Task: estimate the ML-r2SCAN+rVV10 result for melt-quenched amorphous HfLuON (31.9 at.% Hf, 5.6 at.% Lu, 43.1 at.% O and 19.4 at.% N) (remark: a learned potential made the glass).
Answer: elastic modulus (E) 156 GPa

Q: What does ML-r2SCAN meta-GGA give for Ac2PaAlO7 [I41/a] (remark: without LO-TO splitting)?
A: The highest optical phonon frequency at Γ is 759 cm^-1.

Q: What does ML-r2SCAN meta-GGA give for Zr2Rh4Pt2B [I4/mmm]?
A: The plasma frequency ω_p is 3.4 eV.

Task: estimate the ML-r2SCAN meta-GGA result for the (210) surface of CdGa2S4 [Pnma].
Answer: valence band maximum below the vacuum level 6.5 eV